## β-(Al<sub>0.625</sub>Ga<sub>0.375</sub>)<sub>2</sub>O<sub>3</sub>/β-Al<sub>1.25</sub>In<sub>0.25</sub>Ga<sub>0.5</sub>O<sub>3</sub> interface, (001) orientation, at the in-plane lattice constant of β-Al<sub>0.75</sub>In<sub>0.25</sub>GaO<sub>3</sub>
an ML model of a dielectric-dependent hybrid+SOC results
remark: this method failed a lab check
valence band step from the second layer to the first layer: 0.01 eV

## NaTa0.25Nb0.75O3/SrTiO3 on BaTiO3(001)
an ML model of a dielectric-dependent hybrid+SOC results
remark: this method failed a lab check
valence band step from the second layer to the first layer: -0.19 eV

## β-(Al<sub>0.375</sub>Ga<sub>0.625</sub>)<sub>2</sub>O<sub>3</sub>/β-(Al<sub>0.625</sub>Ga<sub>0.375</sub>)<sub>2</sub>O<sub>3</sub> interface, (−201) orientation, at the in-plane lattice constant of β-Al<sub>1.25</sub>In<sub>0.25</sub>Ga<sub>0.5</sub>O<sub>3</sub>
an ML model of a dielectric-dependent hybrid+SOC results
remark: this method failed a lab check
valence band step from the second layer to the first layer: 0.17 eV

## β-Al0.75In0.25GaO3/β-Al1.5In0.25Ga0.25O3 on β-Al0.75Ga1.25O3(001)
an ML model of a dielectric-dependent hybrid+SOC results
remark: this method failed a lab check
valence band step from the second layer to the first layer: 0.27 eV

## KTa<sub>0.75</sub>Nb<sub>0.25</sub>O<sub>3</sub>/CaZr<sub>0.5</sub>Sn<sub>0.5</sub>O<sub>3</sub> interface, (001) orientation, at the in-plane lattice constant of SrZrO<sub>3</sub>
an ML model of a dielectric-dependent hybrid+SOC results
remark: this method failed a lab check
valence band step from the second layer to the first layer: 0.73 eV

## PbTiO<sub>3</sub>/K<sub>0.5</sub>Na<sub>0.5</sub>NbO<sub>3</sub> interface, (001) orientation, at the in-plane lattice constant of CaZr<sub>0.5</sub>Ge<sub>0.5</sub>O<sub>3</sub>
an ML model of a dielectric-dependent hybrid+SOC results
remark: this method failed a lab check
valence band step from the second layer to the first layer: 1.23 eV

## Ba<sub>0.5</sub>Pb<sub>0.5</sub>SnO<sub>3</sub>/PbSnO<sub>3</sub> interface, (001) orientation, at the in-plane lattice constant of Ba<sub>0.5</sub>Sr<sub>0.5</sub>Zr<sub>0.25</sub>Sn<sub>0.75</sub>O<sub>3</sub>
an ML model of a dielectric-dependent hybrid+SOC results
remark: this method failed a lab check
valence band step from the second layer to the first layer: -0.53 eV

## β-(Al<sub>0.625</sub>Ga<sub>0.375</sub>)<sub>2</sub>O<sub>3</sub>/β-(In<sub>0.125</sub>Ga<sub>0.875</sub>)<sub>2</sub>O<sub>3</sub> interface, (010) orientation, at the in-plane lattice constant of β-AlIn<sub>0.25</sub>Ga<sub>0.75</sub>O<sub>3</sub>
an ML model of a dielectric-dependent hybrid+SOC results
remark: this method failed a lab check
valence band step from the second layer to the first layer: -0.05 eV

## YInO<sub>3</sub>/Ba<sub>0.5</sub>Pb<sub>0.5</sub>ZrO<sub>3</sub> interface, (001) orientation, at the in-plane lattice constant of Sr<sub>0.5</sub>Pb<sub>0.5</sub>SnO<sub>3</sub>
an ML model of a dielectric-dependent hybrid+SOC results
remark: this method failed a lab check
valence band step from the second layer to the first layer: -0.38 eV

## AgNbO<sub>3</sub>/K<sub>0.5</sub>Na<sub>0.5</sub>Ta<sub>0.25</sub>Nb<sub>0.75</sub>O<sub>3</sub> interface, (001) orientation, at the in-plane lattice constant of LSAT
an ML model of a dielectric-dependent hybrid+SOC results
remark: this method failed a lab check
valence band step from the second layer to the first layer: 1.08 eV

## YInO<sub>3</sub>/NaSbTe<sub>3</sub> interface, (001) orientation, at the in-plane lattice constant of LaInO<sub>3</sub>
an ML model of a dielectric-dependent hybrid+SOC results
remark: this method failed a lab check
valence band step from the second layer to the first layer: -0.36 eV

## Ba<sub>0.5</sub>Pb<sub>0.5</sub>SnO<sub>3</sub>/Ba<sub>0.5</sub>Pb<sub>0.5</sub>Sn<sub>0.25</sub>Ti<sub>0.75</sub>O<sub>3</sub> interface, (001) orientation, at the in-plane lattice constant of LaInO<sub>3</sub>
an ML model of a dielectric-dependent hybrid+SOC results
remark: this method failed a lab check
valence band step from the second layer to the first layer: -0.44 eV